Task: estimate the ML-DFT (r2SCAN) result for the La-Ni-Sn compound LaNi2Sn4 (#62).
Answer: lowest plasma frequency 2.0 eV

Task: estimate the ML-DFT (r2SCAN) result for the La-Y-Mg-Pd compound LaY4Mg8Pd2 (#166).
Answer: lowest plasma frequency 2.6 eV

Task: estimate the ML-DFT (r2SCAN) result for Y6SbAs3Se2 (#12).
Answer: lowest plasma frequency 3.8 eV

Task: estimate the ML-DFT (r2SCAN) result for the barium palladium silicide Ba2PdSi (#38).
Answer: lowest plasma frequency 1.1 eV

Q: What does ML-DFT (r2SCAN) give for the Sr-Y compound SrY5 (#123)?
A: The lowest plasma frequency is 0.7 eV.

Q: What does ML-DFT (r2SCAN) give for the Sr-Au-Zn compound SrAuZn (#12)?
A: The lowest plasma frequency is 3.4 eV.

Task: estimate the ML-DFT (r2SCAN) result for the zirconium nickel phosphide Zr6Ni20P13 (#174).
Answer: lowest plasma frequency 1.1 eV

Task: estimate the ML-DFT (r2SCAN) result for the Hf-Co-Al compound Hf2Co3Al (#6).
Answer: lowest plasma frequency 1.7 eV

Q: What does ML-DFT (r2SCAN) give for Au3PdGa3 (P-4m2)?
A: The lowest plasma frequency is 5.1 eV.

Task: estimate the ML-DFT (r2SCAN) result for Tm3Ga3B2Ir (#20).
Answer: lowest plasma frequency 2.3 eV

Q: What does ML-DFT (r2SCAN) give for Ti3Ni4Au4 (Pm)?
A: The lowest plasma frequency is 2.0 eV.

Q: What does ML-r²SCAN+rVV10 give for Sr7Ge5N4 (P21/m)?
A: The lowest plasma frequency is 0.4 eV.

Task: estimate the ML-r²SCAN+rVV10 result for La6Si2Te3Se (#12).
Answer: lowest plasma frequency 2.8 eV

Task: estimate the ML-DFT (r2SCAN) result for Cr2B4Al2C (#139).
Answer: lowest plasma frequency 1.4 eV

Task: estimate the ML-r²SCAN+rVV10 result for the rhodium gold antimonide RhAu3Sb2 (#55).
Answer: lowest plasma frequency 3.5 eV

Q: What does ML-DFT (r2SCAN) give for the platinum nickel boride Pt2NiB (#82)?
A: The lowest plasma frequency is 3.5 eV.

Q: What does ML-DFT (r2SCAN) give for the La-Ru-Ir-Ni compound La6RuIrNi2 (#14)?
A: The lowest plasma frequency is 1.8 eV.

Q: What does ML-DFT (r2SCAN) give for Sc5SnAs2 (I4/mcm)?
A: The lowest plasma frequency is 1.6 eV.

Q: What does ML-DFT (r2SCAN) give for the Pd-Rh-Al compound Pd4Rh5Al4 (#87)?
A: The lowest plasma frequency is 3.0 eV.

Q: What does ML-DFT (r2SCAN) give for ScPt3Se6 (R3)?
A: The lowest plasma frequency is 1.8 eV.

Q: What does ML-DFT (r2SCAN) give for the Mg-Ti-Pd compound Mg2TiPd3 (#65)?
A: The lowest plasma frequency is 3.6 eV.

Task: estimate the ML-DFT (r2SCAN) result for the Ba-Mg-Ag compound Ba2Mg3Ag4 (#46).
Answer: lowest plasma frequency 3.1 eV

Task: estimate the ML-DFT (r2SCAN) result for the Mg-V-Ir-Pt compound MgV2Ir3Pt3 (#187).
Answer: lowest plasma frequency 2.6 eV

Task: estimate the ML-DFT (r2SCAN) result for the Ba-La-Mg compound BaLaMg (#129).
Answer: lowest plasma frequency 1.6 eV

Task: estimate the ML-DFT (r2SCAN) result for Re2Fe (I41/amd).
Answer: lowest plasma frequency 3.5 eV

Q: What does ML-DFT (r2SCAN) give for the Ba-Sr-Ca compound Ba5Sr2Ca2 (#164)?
A: The lowest plasma frequency is 1.1 eV.

Q: What does ML-r²SCAN+rVV10 give for SrBa2SbAs (#123)?
A: The lowest plasma frequency is 0.4 eV.

Task: estimate the ML-r²SCAN+rVV10 result for Mn2TaGeTe2S6 (#125).
Answer: lowest plasma frequency 0.5 eV

Q: What does ML-DFT (r2SCAN) give for the V-Co-Ga compound VCo6Ga5 (#65)?
A: The lowest plasma frequency is 1.9 eV.

Task: estimate the ML-DFT (r2SCAN) result for Ag6Cu2Ni (Fmmm).
Answer: lowest plasma frequency 6.7 eV

Q: What does ML-DFT (r2SCAN) give for the Ta-Ga compound Ta6Ga (#148)?
A: The lowest plasma frequency is 2.9 eV.

Q: What does ML-DFT (r2SCAN) give for the Ag-In-Ga compound Ag3InGa3 (#176)?
A: The lowest plasma frequency is 5.5 eV.